Neural-network predictions for possibly hypothetical materials (not calculations)

Calculations on Sn2Ag2Ca2Sr [R-3m] with ML-HSE06 yield an estimated band-gap energy of 0.00 eV.
Calculations on amorphous Ge0.27Sb0.26S0.26Te0.21 with ML-r2SCAN+rVV10 (remark: a learned potential made the glass) yield a mass density of 4.92 g cm⁻³.
Calculations on GaAs1−xSbx (x = 0.5625)/In0.8125Al0.0625Ga0.125As0.9375Sb0.0625 on GaAs(001) with ML-HSE06 + spin-orbit coupling (remark: this method failed a lab check) yield a VBO (GaAs0.4375Sb0.5625 relative to In0.8125Al0.0625Ga0.125As0.9375Sb0.0625) of 0.34 eV.
With ML-r²SCAN, we obtain for a V_Cu^× center in Cu3NaSe2 [C2/m] (in the copper-rich limit) an E_form of -0.36 eV.
Calculations on amorphous Al80Si20 oxide with ML-r²SCAN (remark: a learned potential made the glass) yield a formation energy of -3.07 eV atom⁻¹.
Calculations on the (001) surface of Ti2Te [P4/nmm] with ML-LDA yield a work function Φ of 4.28 eV.
Calculations on a F_O center in PtNiGd2O6 [P21/c] with ML-HSE06 (remark: further charges may be stable) yield a trap level Et − Ev (+/0) of 2.03 eV.
With ML-PBEsol, we obtain for CdNb6Sb(1 1 1) surface [Pm-3] a surface energy per unit area of 2.06 J/m2.